Surrogate-model predictions for known or invented materials.

formula	space group	case	theory	E_vac − E_VBM [eV]
monoclinic Rh₂MgPtO₆	P2₁/c, monoclinic	(111) face, from the bulk band edges	ML-hybrid DFT (HSE06)	6.6